Surrogate-model predictions

With estimated r2SCAN+rVV10, we obtain for Mo3Si (110) [Pm-3n] on a V3B2 (201) [P4/mbm] substrate a work of interfacial separation of 5.14 J m⁻².

Calculations on Fd-3m LuIr2(111) on Pnma SnS(100) with estimated r2SCAN+rVV10 (remark: this method failed a lab check: work of separation) yield a work of interfacial separation of 1.83 J m⁻².